Neural-network predictions for materials that may not exist (not calculations):

When Bi3CoZn (C2/m) is calculated with ML-DFT (r2SCAN), the lowest plasma frequency is 2.26 eV. When tetragonal Sc2HfPt (P4/mmm) is calculated with ML-DFT (r2SCAN), the lowest plasma frequency is 3.14 eV.